cubic LaRh2Ga(111) surface [Fm-3m]; ML-r2SCAN; tensile surface stress averaged over directions 2.89 N/m
Sc6C3S2 [C2/m], (310) surface; ML-r2SCAN; tensile surface stress averaged over directions 1.67 N/m